ZnBeSe2 (Pmc2_1, orthorhombic) was studied in ML-HSEsol, where its enthalpy of formation equals -0.87 eV atom⁻¹. the (001) YAgSe2 surface (P2_12_12_1, orthorhombic) (from the bulk band edges) was studied in ML-HSE, where its ionisation energy equals 6.19 eV. Within ML-HSE, BaAl2O4 (P63) is found to have a high-frequency dielectric constant of 2.77. An Ag-site vacancy (V_Ag) in AgMgGaTe3 (Cm, monoclinic) (under the most favorable growth conditions for the defect) was studied in ML-r2SCAN+rVV10 with HSE06 band edges (remark: further charges may be stable), where its formation energy with the Fermi level at midgap equals 0.07 eV. Sr3CeAs3O12 (Cm, monoclinic) was studied in ML-r²SCAN, where its average electron effective mass equals 8.0 m_0. Within ML-r2SCAN with HSE06 band edges, the AlN (0001)–HfNi2Ga interface (remark: this method failed a lab check) is found to have an electron barrier height of 2.44 eV. LaCuOS (101) (P4/nmm) with a LiCoO2 (10-14) (R-3m) overlayer, lattice match 2 was studied in ML-r2SCAN+rVV10 with HSE06 band edges, where its VBO (LiCoO2 − LaCuOS) equals -1.48 eV. the (110) Ca2P2O7 surface (C2/m, monoclinic) (from the bulk band edges) was studied in ML-r2SCAN+U, where its ionisation energy equals 6.75 eV. Within ML-r²SCAN, Sc3Ni11Ge4 (P3, trigonal) is found to have an estimated E_gap of 0.00 eV. Tl3BiF6 (R-3, rhombohedral) was studied in ML-r²SCAN, where its B0 equals 23.0 GPa. Within ML-r²SCAN, a Ca3Ta gate electrode on SiO2 (remark: a learned potential made the glass; this method failed a lab check) is found to have an effective metal work function of 2.98 eV. Within ML-r²SCAN, a dilute Te impurity in Sn (P6_3/mmc, hexagonal) is found to have a solution enthalpy referenced to the pure solute element of 0.03 eV.